## titanium(0001)/1L-GaTe contact
ML-r²SCAN+rVV10 with HSE06 band edges results
remark: this method failed a lab check
electron barrier: 0.67 eV